# Predictions of a model fitted to DFT for materials that may not exist (not simulated directly)

Within ML-r²SCAN+rVV10 with HSE06 band edges, the Nd2O2Se (0001)/TiO2 (100) (P4_2/mnm) heterojunction, lattice match 3 (remark: 4f levels left out) is found to have a band offset VBM(film) − VBM(substrate) of 2.02 eV.
Within ML-r²SCAN+rVV10 on a learned potential's paths, magnesium vacancy migration in magnesium selenide in P6_3mc, no. 186 (ion charge: 2, path: the easiest) is found to have a diffusion barrier of 0.74 eV.
Within an ML model of the study of adsorption in HSE06 (starting from r²SCAN+rVV10's structures), the (041) CdGdRbSe3 surface in Cmcm, no. 63 is found to have an E_ads(S) from HSE06 of 0.30 eV.
B6C2N4Sc5TiV6 in P3m1, no. 156 was studied in ML-DFT-LDA, where its enthalpy of formation equals -1.23 eV per atom.
Within ML-r²SCAN+rVV10, H24C21N14 in P1 (remark: without LO-TO splitting) is found to have an ω_max(Γ) of 3495 1/cm.
Sn(100) on SnO2(101) (rutile structure) was studied in ML-r²SCAN+rVV10 with HSE06 band edges, where its electron injection barrier equals -0.24 eV.
Na5TcN4 in Pmmn was studied in ML-r²SCANh, where its static dielectric constant ε0 equals 7.7.
Within ML-DFT (r2SCAN), F25LiN7Y15 in Pnn2, no. 34 is found to have a hole eff. mass of 2.85 mₑ.
Lu3Si5 on 6H-SiC (0001) was studied in ML-r²SCAN with HSE06 band edges (remark: this method failed a lab check), where its electron injection barrier equals 0.98 eV.
bilayer BiSe3 was studied in ML-r²SCAN+rVV10 (remark: this method failed a lab check), where its work of adhesion equals 0.335 J/m^2.
BaBeGa2Lu4Se2Sn2 in P1, no. 1 was studied in ML-r²SCAN+rVV10, where its enthalpy of formation equals -1.07 eV per atom.
the (112) AgBeCuSiTe4 surface in I-4, no. 82 was studied in ML-DFT (r2SCAN), where its E_surf equals 0.38 J/m^2.
Within ML-r²SCAN+rVV10 with HSE06 band edges, SrF2 (110) (fluorite type) covered by TiAl (101) is found to have an electron injection barrier of 2.55 eV.
Within ML-r²SCAN+rVV10, amorphous Zr18.3Si15O66.7 (remark: a learned potential made the glass) is found to have a modulus of elasticity of 96 GPa.
Within ML-r²SCAN+rVV10 and HSE06, Br4Cl2K2Ti in C2/m, no. 12 is found to have a static dielectric constant ε0 of 10.9.
Within ML-hybrid DFT (HSE06), As3BiO9 in Cc, no. 9 is found to have an estimated electronic band gap of 4.92 eV.